Estimates for ideal, clean interfaces

{"formula": "Pnma SRO(010)/Pnma Sr2Sn(001)", "xc": "estimated r2SCAN+rVV10", "remark": "this method failed a lab check: work of separation", "work of separation [J/m²]": 2.85}
{"formula": "Fd-3m YPt2(111)/I4/mmm NbPd3(112)", "xc": "estimated r2SCAN+rVV10", "work of separation [J/m²]": 3.81}
{"formula": "P-6m2 WC(10-10) on Fm-3m ZrB12(110)", "xc": "estimated r2SCAN+rVV10", "work of separation [J/m²]": 4.24}
{"formula": "P-62m sodium peroxide (10-10)/P4/nmm calcium hydride bromide (001)", "xc": "estimated r2SCAN+rVV10", "work of separation [J/m²]": 0.33}
{"formula": "Cmcm yttrium monosilicide (001)/Fm-3m lithium bromide (100)", "xc": "estimated r2SCAN+rVV10", "remark": "this method failed a lab check: work of separation", "work of separation [J/m²]": 0.55}
{"formula": "Cmcm LaRh(010)/Immm V3B4(110)", "xc": "estimated r2SCAN+rVV10", "work of separation [J/m²]": 2.93}
{"formula": "P63/mmc Ti2AlN(0001) on P63/mmc Ti2GaN(10-11)", "xc": "estimated r2SCAN+rVV10", "work of separation [J/m²]": 4.15}
{"formula": "Fm-3m Rh2P(100) on C2/m Pt3Si(10-1)", "xc": "estimated r2SCAN+rVV10", "work of separation [J/m²]": 3.92}
{"formula": "P63/mmc trititanium aluminide (20-21)/Pm-3m lanthanum hexaboride (111)", "xc": "estimated r2SCAN+rVV10", "work of separation [J/m²]": 3.32}
{"formula": "I4/m Ti5Se4(110)/P6/mmm hafnium diboride (11-20)", "xc": "estimated r2SCAN+rVV10", "work of separation [J/m²]": 2.12}
{"formula": "Cmcm FeAl6(100) on Pnma IrSi(101)", "xc": "estimated r2SCAN+rVV10", "work of separation [J/m²]": 2.87}
{"formula": "Cmcm tantalum monoboride (010)/I4/mmm zirconium dihydride (112)", "xc": "estimated r2SCAN+rVV10", "work of separation [J/m²]": 4.33}